P42/mnm IrO2(100) on P4/nmm LaSF(001), fit 2 was studied in ML-r2SCAN+rVV10 (remark: this method failed a lab check), where its work of separation equals 1.58 J/m².

Within ML-r2SCAN+rVV10, Cr2AlC(0001) on top of Pd2Si(0001) (remark: this method failed a lab check) is found to have a work of separation of 4.26 J/m².

RbLaO2(10-14) on top of RbI(100) was studied in ML-r2SCAN+rVV10 (remark: this method failed a lab check), where its work of separation equals 0.29 J/m².

Within ML-r2SCAN+rVV10, rhombohedral LaAlO3(11-20) on top of Bi2O2Se(103) (remark: this method failed a lab check) is found to have a work of separation of 1.25 J/m².

I4/mmm VNi3(112) on I4/mmm BaO2(001) was studied in ML-r2SCAN+rVV10 (remark: this method failed a lab check), where its work of separation equals 3.85 J/m².

Within ML-r2SCAN+rVV10, As2O5(100) on top of Ca4Sb2O(001) (remark: this method failed a lab check) is found to have a work of separation of 1.93 J/m².

Li(110) on top of GeZn(111) (Pm-3m), coincidence cell 4 was studied in ML-r2SCAN+rVV10 (remark: this method failed a lab check), where its work of separation equals 1.87 J/m².

Within ML-r2SCAN+rVV10, Im-3m Li(100) on P42/mnm SnO2(110), fit 4 (remark: this method failed a lab check) is found to have a work of separation of 2.92 J/m².

Within ML-r2SCAN+rVV10, Re(0001) on top of WSe2(0001) (remark: this method failed a lab check) is found to have a work of separation of 1.17 J/m².

Within ML-r2SCAN+rVV10, Fm-3m VH2(111) on P-3m1 Pr2O3(0001) (remark: this method failed a lab check) is found to have a work of separation of 1.03 J/m².

GeAsSe(001) on top of ScF3(110) was studied in ML-r2SCAN+rVV10 (remark: this method failed a lab check), where its work of separation equals 0.19 J/m².

BaMg2Sb2(0001) on top of TiPtGe(110), coincidence cell 2 was studied in ML-r2SCAN+rVV10 (remark: this method failed a lab check), where its work of separation equals 1.70 J/m².

Co2B(101) on top of Nb3B4(101) was studied in ML-r2SCAN+rVV10 (remark: this method failed a lab check), where its work of separation equals 5.25 J/m².

Within ML-r2SCAN+rVV10, SnO2(100) on top of ZnO(10-10) (remark: this method failed a lab check) is found to have a work of separation of 1.22 J/m².

Within ML-r2SCAN+rVV10, SrHg(110) on top of GaAs(110) (remark: this method failed a lab check) is found to have a work of separation of 1.36 J/m².

Within ML-r2SCAN+rVV10, Ta2Si(101) on top of GaAs(110) (remark: this method failed a lab check) is found to have a work of separation of 2.29 J/m².

Within ML-r2SCAN+rVV10, MoC(10-10) on top of BaNb4O6(100) (remark: this method failed a lab check) is found to have a work of separation of 3.78 J/m².

Pt2Ge(10-10) on top of cubic ZnS(111)A, coincidence cell 2 was studied in ML-r2SCAN+rVV10 (remark: this method failed a lab check), where its work of separation equals 1.47 J/m².

Ga2AsP(100) [zincblende (110)] on top of c-BN(110) was studied in ML-r2SCAN+rVV10 (remark: this method failed a lab check), where its work of separation equals 0.39 J/m².

Within ML-r2SCAN+rVV10, trigonal La2O3(01-11) on top of CdCl2(0001) (remark: this method failed a lab check) is found to have a work of separation of 0.29 J/m².

ThRh3(100) on top of Nb(110) was studied in ML-r2SCAN+rVV10 (remark: this method failed a lab check), where its work of separation equals 5.61 J/m².

TaSi2(0001) on top of SnO2(100) was studied in ML-r2SCAN+rVV10 (remark: this method failed a lab check), where its work of separation equals 2.52 J/m².

Within ML-r2SCAN+rVV10, Fd-3m TiW(110) [bcc (110)] on P-4m2 Si3Ge(112) [diamond structure (110)] (remark: this method failed a lab check) is found to have a work of separation of 3.90 J/m².

TaSi2(0001) on top of LaGa2(0001) was studied in ML-r2SCAN+rVV10 (remark: this method failed a lab check), where its work of separation equals 3.01 J/m².

hexagonal CdS(11-20) on top of Y2MoO6(110) was studied in ML-r2SCAN+rVV10 (remark: this method failed a lab check), where its work of separation equals 0.65 J/m².

PbI2(0001) on top of TaAs2(100), coincidence cell 3 was studied in ML-r2SCAN+rVV10 (remark: this method failed a lab check), where its work of separation equals 0.32 J/m².

F-43m TbNiSb(110) on P6/mmm LaZn5(0001) was studied in ML-r2SCAN+rVV10 (remark: this method failed a lab check), where its work of separation equals 2.41 J/m².

Within ML-r2SCAN+rVV10, ScAl3(110) on top of HfO2(011) (Pbca) (remark: this method failed a lab check) is found to have a work of separation of 1.78 J/m².

Cu2SnTe3(101) on top of BaTe(100) was studied in ML-r2SCAN+rVV10 (remark: this method failed a lab check), where its work of separation equals 0.48 J/m².

Within ML-r2SCAN+rVV10, R-3c Ga2O3(01-12) on I4/mmm SrO2(001) (remark: this method failed a lab check) is found to have a work of separation of 0.82 J/m².

Ti(10-10) on top of SnF4(001) was studied in ML-r2SCAN+rVV10 (remark: this method failed a lab check), where its work of separation equals 4.80 J/m².

Within ML-r2SCAN+rVV10, Ni(100) on top of Ru(10-10) (remark: this method failed a lab check) is found to have a work of separation of 5.24 J/m².